Output of a DFT surrogate for real and hypothetical materials (not calculations)

- P63/mmc Mg(10-10) on Fm-3m LiH(100): ML-r2SCAN+rVV10 with HSE06 band edges (remark: this method failed a lab check) electron barrier 1.34 eV
- P4/mmm TiAlN2(001) [rock salt (100)] on Pbca ZnSb(100): ML-r2SCAN+rVV10 with HSE06 band edges (remark: this method failed a lab check) electron barrier 0.44 eV
- film of α-W(110) on trirutile-type magnesium tantalate (101): ML-r2SCAN+rVV10 with HSE06 band edges (remark: this method failed a lab check) electron barrier 0.72 eV
- Cmcm TaB(111) on F-43m InP(110): ML-r2SCAN+rVV10 with HSE06 band edges (remark: this method failed a lab check) electron barrier 0.23 eV
- film of rhombohedral diyttrium carbide (0001) on C-type lutetium oxide (110): ML-r2SCAN+rVV10 with HSE06 band edges (remark: this method failed a lab check) electron barrier 0.94 eV
- film of NaCl-type PaAs(100) on tetragonal K<sub>2</sub>MgH<sub>4</sub>(001), coincidence cell 2: ML-r2SCAN+rVV10 with HSE06 band edges (remark: this method failed a lab check) electron barrier 1.40 eV
- P-3m1 Co2AlSi2(01-11) on Cmc21 Rb2Se3(010): ML-r2SCAN+rVV10 with HSE06 band edges (remark: this method failed a lab check) electron barrier 0.29 eV
- film of cubic Laves phase YPt<sub>2</sub>(100) on tetragonal InGaAs<sub>2</sub>(100) [zincblende (110)]: ML-r2SCAN+rVV10 with HSE06 band edges (remark: this method failed a lab check) electron barrier 0.08 eV
- film of orthorhombic copper monotelluride (001) on tetragonal calcium molybdate (001): ML-r2SCAN+rVV10 with HSE06 band edges (remark: this method failed a lab check) electron barrier 1.24 eV
- film of TiAl3-type NbGa<sub>3</sub>(101) on hexagonal BaAgP(11-20), coincidence cell 2: ML-r2SCAN+rVV10 with HSE06 band edges (remark: this method failed a lab check) electron barrier 0.25 eV
- Pmn21 WTe2(001) on P4/nmm NaMgAs(001), fit 2: ML-r2SCAN+rVV10 with HSE06 band edges (remark: this method failed a lab check) electron barrier 1.66 eV
- Pm-3m NiAl(110) on Pnma SrCaSn(100): ML-r2SCAN+rVV10 with HSE06 band edges (remark: this method failed a lab check) electron barrier 0.44 eV
- film of hexagonal AuSn(10-11) on cubic copper(I) iodide (100): ML-r2SCAN+rVV10 with HSE06 band edges (remark: this method failed a lab check) electron barrier 1.91 eV
- film of orthorhombic dimolybdenum carbide (010) on tetragonal tellurium dioxide (100): ML-r2SCAN+rVV10 with HSE06 band edges (remark: this method failed a lab check) electron barrier 1.85 eV
- film of ζ-Fe2N-type ditungsten carbide (010) on monoclinic barium orthotitanate (010): ML-r2SCAN+rVV10 with HSE06 band edges (remark: this method failed a lab check) electron barrier 2.05 eV
- film of tetragonal tantalum dioxide (100) on hexagonal boron nitride (0001), coincidence cell 2: ML-r2SCAN+rVV10 with HSE06 band edges (remark: this method failed a lab check) electron barrier 3.42 eV
- film of cubic Laves phase ScNi<sub>2</sub>(110) on orthorhombic silver metasilicate (001): ML-r2SCAN+rVV10 with HSE06 band edges (remark: this method failed a lab check) electron barrier 0.28 eV
- film of face-centered cubic platinum(111) on rhombohedral barium titanate (11-20): ML-r2SCAN+rVV10 with HSE06 band edges (remark: this method failed a lab check) electron barrier 0.77 eV
- film of hexagonal PtSb(10-10) on rhombohedral GST124(0001): ML-r2SCAN+rVV10 with HSE06 band edges (remark: this method failed a lab check) electron barrier 0.06 eV
- film of cubic YZn(100) on monoclinic scandium tantalate (110): ML-r2SCAN+rVV10 with HSE06 band edges (remark: this method failed a lab check) electron barrier 0.83 eV
- film of rhombohedral nickel carbide (01-12) on trigonal CaZn<sub>2</sub>P<sub>2</sub>(10-11): ML-r2SCAN+rVV10 with HSE06 band edges (remark: this method failed a lab check) electron barrier 0.82 eV
- film of hexagonal magnesium(0001) on trigonal Mg<sub>3</sub>Nb<sub>6</sub>O<sub>11</sub>(01-12): ML-r2SCAN+rVV10 with HSE06 band edges (remark: this method failed a lab check) electron barrier 0.46 eV
- film of tetragonal yttrium disilicide (101) on rhombohedral indium fluoride (10-14): ML-r2SCAN+rVV10 with HSE06 band edges (remark: this method failed a lab check) electron barrier 0.49 eV
- film of face-centered cubic gold(111) on rhombohedral potassium lanthanum sulfide (0001): ML-r2SCAN+rVV10 with HSE06 band edges (remark: this method failed a lab check) electron barrier 3.11 eV
- film of rhombohedral Ti<sub>5</sub>Al<sub>2</sub>C<sub>3</sub>(0001) on high-temperature barium metasilicate (001): ML-r2SCAN+rVV10 with HSE06 band edges (remark: this method failed a lab check) electron barrier 0.75 eV
- film of cubic FeNi<sub>3</sub>(100) on cubic cobalt chromite (100): ML-r2SCAN+rVV10 with HSE06 band edges (remark: this method failed a lab check) electron barrier 2.03 eV
- P63/m Nb3Se4(10-10) on P63/mmc LiNbO2(0001): ML-r2SCAN+rVV10 with HSE06 band edges (remark: this method failed a lab check) electron barrier 1.75 eV
- film of tetragonal copper dialuminide (110) on cubic zinc gallate (110): ML-r2SCAN+rVV10 with HSE06 band edges (remark: this method failed a lab check) electron barrier 0.47 eV
- P42/mnm CrO2(100) on Pnma Bi2S3(100): ML-r2SCAN+rVV10 with HSE06 band edges (remark: this method failed a lab check) electron barrier 1.17 eV
- film of rhombohedral SrSn<sub>2</sub>As<sub>2</sub>(0001) on t-ZrO<sub>2</sub>(001): ML-r2SCAN+rVV10 with HSE06 band edges (remark: this method failed a lab check) electron barrier 0.93 eV
- film of L21 Co<sub>2</sub>MnGe(110) on cubic zinc aluminate (110): ML-r2SCAN+rVV10 with HSE06 band edges (remark: this method failed a lab check) electron barrier 2.52 eV
- film of orthorhombic SrSn(010) on cubic magnesium aluminate (111): ML-r2SCAN+rVV10 with HSE06 band edges (remark: this method failed a lab check) electron barrier 2.07 eV